Estimates from a network trained on simulations for possibly hypothetical materials

At the ML-hybrid DFT (HSE06) level, YScCO [P63mc] shows a formation energy from the elements of -1.91 eV/atom.

At the ML-hybrid DFT (HSE06) level, tetragonal Sr2CoTaO6 [No. 127] shows a formation energy from the elements of -2.68 eV/atom.

At the ML-r2SCAN+rVV10 level, cubic InHf3N4 [No. 221] shows a formation energy from the elements of -1.42 eV/atom.

According to ML-DFT (r2SCAN), cubic Hg3PdO [No. 221] has a formation energy from the elements of -0.17 eV/atom.

According to ML-DFT (r2SCAN), tetragonal Sc2Ru3Sn2 [No. 139] has a formation energy from the elements of -0.52 eV/atom.

At the ML-r2SCAN+rVV10 level, monoclinic NbRh2Te6 [No. 12] shows a formation energy from the elements of -0.44 eV/atom.

At the ML-r2SCAN+rVV10 level, Rb7NaMg12Sn4P16 [C2/c] shows a formation energy from the elements of -0.66 eV/atom.

According to ML-r2SCAN+rVV10, monoclinic Mg2BeAl3Bi3Te6Se3 [No. 15] has a formation energy from the elements of -0.62 eV/atom.

At the ML-DFT (r2SCAN) level, monoclinic AcInSe2 [No. 11] shows a formation energy from the elements of -1.61 eV/atom.

According to ML-DFT (r2SCAN), MoCrCoZn [C2/m] has a formation energy from the elements of 0.12 eV/atom.

According to ML-DFT (r2SCAN), hexagonal Hf4ZnSnN2 [No. 187] has a formation energy from the elements of -1.08 eV/atom.

At the ML-DFT (r2SCAN) level, BaNi2As4 [Fddd] shows a formation energy from the elements of -0.58 eV/atom.

At the ML-DFT (r2SCAN) level, rhombohedral CeLaN2 [No. 166] shows a formation energy from the elements of -1.60 eV/atom.

According to ML-DFT (r2SCAN), rhombohedral Cd3Ti3Se8 [No. 166] has a formation energy from the elements of -1.01 eV/atom.

According to ML-DFT (r2SCAN), tetragonal Ba2Pt4GeAs3 [No. 115] has a formation energy from the elements of -0.82 eV/atom.

According to ML-PBE0, Zr8Si7O28(SrO4) [I-4] has a formation energy from the elements of -3.22 eV/atom.

At the ML-DFT (r2SCAN) level, monoclinic YSb3Te6 [No. 11] shows a formation energy from the elements of -0.48 eV/atom.

At the ML-r2SCAN+rVV10 level, monoclinic Ca5C2N6 [No. 15] shows a formation energy from the elements of -1.13 eV/atom.

At the ML-DFT (r2SCAN) level, cubic Mg2Ta25Te5Au3 [No. 216] shows a formation energy from the elements of -0.08 eV/atom.

At the ML-r2SCAN+U level, monoclinic K2InPuBr6 [No. 14] shows a formation energy from the elements of -1.74 eV/atom.

According to ML-DFT (r2SCAN), orthorhombic ordered AuIn0.5Ga1.5 [No. 38] has a formation energy from the elements of -0.19 eV/atom.

According to ML-r2SCAN+rVV10, orthorhombic Ho3ScBi4Te9Se3 [No. 19] has a formation energy from the elements of -1.02 eV/atom.

According to ML-DFT (r2SCAN), orthorhombic Cr4AlSb6 [No. 65] has a formation energy from the elements of -0.01 eV/atom.

According to ML-hybrid DFT (HSE06), hexagonal Na6CaO4 [No. 186] has a formation energy from the elements of -1.50 eV/atom.